Task: estimate the ML-r²SCAN result for Y6Ge3SeS2 (C2/m).
Answer: rigidity modulus 49.1 GPa